Machine-learning estimates, not calculations

At the estimated HSE06 level, a nearest-neighbor Sn(Hf)–Feᵢ pair in o-HfO₂ [Pca2₁] shows a pair binding energy for EF at midgap (energy cost of separating the pair) of 0.19 eV. At the ML-estimated HSE06 level, Cl on C's site next to interstitial Li in 4H-SiC [P63mc] shows a pair binding energy for Cl(C)⁻ + Liᵢ⁺ + e⁻ -> (Cl(C)–Liᵢ)⁻ (energy cost of separating the pair) of 1.49 eV. At the ML-estimated r²SCAN level, Cr migration by the interstitial mechanism in HfZrO4 [Pc] (ordered ferroelectric, charge +4) shows a migration barrier of 2.27 eV. According to surrogate HSE06, a nearest-neighbor V(O)–Feᵢ pair in theta-Al₂O₃ has a pair binding energy for V(O)⁻ + Feᵢ⁰ -> (V(O)–Feᵢ)⁻ (energy cost of separating the pair) of 1.24 eV.